Output of a DFT surrogate for materials that may not exist (not calculations)

ML-HSE gives Li6H5F in C2/m an estimated E_g of 5.07 eV.
ML-HSE gives GeTa2Mo2S8 in P21/c an estimated E_g of 0.85 eV.
ML-HSE predicts that BiTi7Si8O28 in C2 has an estimated E_g of 2.28 eV.
ML-HSE predicts that Mg4Al4O11 in Pm has an estimated E_g of 5.31 eV.
ML-HSE gives La3IrPt2Sn3 in I-4m2 an estimated E_g of 0.00 eV.
ML-HSE gives AgAsOSe in P4/nmm an estimated E_g of 0.66 eV.
ML-HSE gives ScInCu2Sn3O8 in P-3m1 an estimated E_g of 2.01 eV.
ML-HSE predicts that MnSnO4 in P21212 has an estimated E_g of 2.60 eV.
ML-GW (G0W0 from r2SCAN) gives Mn4Cr7O29 in Pcca an estimated E_g of 3.00 eV.
ML-HSE predicts that Mg4Ba3As4 in Immm has an estimated E_g of 0.00 eV.
ML-HSE predicts that AlSi32PtN45 in P2 has an estimated E_g of 1.90 eV.
ML-HSE predicts that GeB2O4 in Pbcn has an estimated E_g of 4.57 eV.